The numbers that follow are not calculations or measurements: all are machine-learned estimates of what the specified method would give. Some random noise has been added.

Checked the ML-predicted HSE06 hybrid DFT pair binding energy (neutral pair from neutral constituents, energy released on pairing) for the W_i–H_Ge center in zinc-blende Si0.5Ge0.5 (ordered alloy structure) and got about 2.39 eV.
Within the ML-predicted r2SCAN meta-GGA approximation, the interface segregation energy for palladium at an interstitial site in the interfacial region of Ni2Ga3/Si(100) (remark: an idealized interface) takes the value -2.08 eV.
Applied to Pt<sub>Al</sub>–V<sub>O</sub> in theta-aluminum(III) oxide, ML-predicted HSE06 hybrid DFT gives the binding energy (positive if they attract) (between neutral defects) as 2.14 eV.
With exchange and correlation described by ML-predicted r2SCAN meta-GGA, the segregation energy (dopant energy at the best interface site minus that inside the semiconductor) for substitutional arsenic on the Si site at the interface of Nb3In on Si(111) (remark: an idealized interface) is -1.09 eV.
For beryllium-site barium adjacent to beryllium-site vanadium in wurtzite BeO (P6₃mc), the E_bind (neutral pair from neutral constituents, > 0 is attractive) at the ML-predicted HSE06 hybrid DFT level of theory is 0.6 eV.
Evaluating the interface segregation energy (referenced to the dopant inside the semiconductor, negative if the best interface site attracts it) for interstitial cobalt placed at the V3Ge (relaxed from COD 1538974)-on-Si(100) interface (remark: an idealized interface) with ML-predicted r2SCAN meta-GGA gives about -2.60 eV.
In the ML-predicted HSE06 hybrid DFT description of the Be$_{\mathrm{Si}}$–P$_{\mathrm{Ge}}$ center in zinc-blende SiGe (F$\bar{4}$3m, modeled as an ordered alloy), the binding energy (positive if they attract) (between neutral defects) is about 2.3 eV.
For the work of separation (relaxed separated slabs minus the joined interface, per unit area, with the impurity on its preferred side) of a film of Rh(001) on bixbyite-type Sc2O3(110) with 8.8e14 boron atoms per square centimetre at the interface (remark: not checked against measurements), ML-predicted r2SCAN meta-GGA yields about 1.5 J/m2.
Using ML-predicted HSE06 hybrid DFT, we find that the binding energy (positive if they attract) (between neutral defects) for the Ni(B)–Mn(B) center in zinc-blende BAs is 0.5 eV.
Q: What is the ML-predicted r2SCAN meta-GGA relaxed work of separation (impurity left on the energetically preferred surface) for Ti(0001) on FeB-type TiB(210) with an amount of hydrogen equivalent to 0.19 ML where the two meet (remark: not checked against measurements)? A: about 4.1 J/m2.
Q: What is the ML-predicted r2SCAN meta-GGA relaxed work of separation (impurity left on the energetically preferred surface) for an interface holding sulfur at a dose of 1.3e15 cm^-2 between Cr(110) and antifluorite-type Na2O(111) (remark: not checked against measurements)? A: 0.6 J/m2.
Estimated binding energy (positive if they attract) (between neutral defects) for a defect pair of As on the Te site and C on the Cd site (As_Te–C_Cd) in zinc-blende CdTe (F-43m, no. 216) (ML-predicted HSE06 hybrid DFT): 1.1 eV.
Within the ML-predicted HSE06 hybrid DFT approximation, the pairing energy (energy released on pairing) for neutral defects for the (Hf<sub>i</sub>–Bi<sub>Ge</sub>) defect complex in zinc-blende SiGe (F-43m, cubic, ordered mixed crystal) takes the value 0.2 eV.
The ML-predicted r2SCAN meta-GGA dopant segregation energy (best interface site relative to the semiconductor interior, negative if the interface is preferred) for the Mn_i defect at the interface of LaRh2 on Ge(110) (remark: an idealized interface) is -2.8 eV.
ML-predicted HSE06 hybrid DFT predicts the pair binding energy (energy cost of separating the pair) for neutral pair from neutral constituents for the (Al_Sn–F_O) defect complex in α-SnO (P4/nmm) to be 1.4 eV.
Q: What is the ML-predicted r2SCAN meta-GGA segregation energy (minimum dopant energy over interface sites minus its energy within the semiconductor) for one palladium atom in an interstitial position at an interface site in the La5Si3 (relaxed from COD 1531377)/Si(100) stack (remark: an idealized interface)? A: -1.6 eV.
In this work, the defect binding energy (pair and separate parts all uncharged, positive means bound) for a single niobium adatom and the lithium adatom in adjacent positions in the monolayer WSe2 lattice at the ML-predicted HSE06 hybrid DFT level is about 2.0 eV.
